Machine-learning estimates, not calculations

- CZTS(100) covered by cadmium diphosphide (100): surrogate r2SCAN+rVV10 work of separation 0.7 J m-2
- pentatitanium trisilicide (10-10) covered by TmAu(100): surrogate r2SCAN+rVV10 work of separation 3.3 J m-2
- lead telluride (110) covered by neodymium monotelluride (100): surrogate r2SCAN+rVV10 (remark: this method failed a lab check: work of separation) work of separation 0.7 J m-2
- platinum(111) covered by FeAl6(111): surrogate r2SCAN+rVV10 work of separation 4.7 J m-2
- TiAl(101) on Li-ended LiAlO2(101) (γ-LiAlO2 structure): surrogate r2SCAN+rVV10 (remark: this method failed a lab check: a work of adhesion's change between two substrates) work of separation 1.1 J m-2
- dicobalt silicide (101) covered by lead(100): surrogate r2SCAN+rVV10 work of separation 2.3 J m-2
- Pnma Ir2Si(001) on Pm-3n Nb3Au(100): surrogate r2SCAN+rVV10 work of separation 4.7 J m-2
- PrMg2(111) covered by cesium(110): surrogate r2SCAN+rVV10 work of separation 0.5 J m-2
- zinc telluride (111)A covered by hexagonal cadmium selenide (0001)B: surrogate r2SCAN+rVV10 work of separation 1.4 J m-2
- beryllium(0001) covered by ruthenium dioxide (110): surrogate r2SCAN+rVV10 work of separation 3.4 J m-2
- SrCaGe(001) covered by B13C2(0001): surrogate r2SCAN+rVV10 (remark: this method failed a lab check: work of separation) work of separation 1.9 J m-2
- copper gallium oxide (01-12) covered by HoTl(100): surrogate r2SCAN+rVV10 (remark: this method failed a lab check: work of separation) work of separation 2.5 J m-2
- trigonal silica(10-10) covered by PdCoO2(0001): surrogate r2SCAN+rVV10 (remark: this method failed a lab check: work of separation) work of separation 3.3 J m-2
- P6/mmm NdGa2(0001) on R-3m Sb2Te2Se(0001): surrogate r2SCAN+rVV10 (remark: this method failed a lab check: work of separation) work of separation 1.8 J m-2
- barium selenide (100) covered by Ti3InN(100): surrogate r2SCAN+rVV10 (remark: this method failed a lab check: work of separation) work of separation 0.8 J m-2
- lead fluoride (110) covered by Nb5Te4(100): surrogate r2SCAN+rVV10 (remark: this method failed a lab check: work of separation) work of separation 0.2 J m-2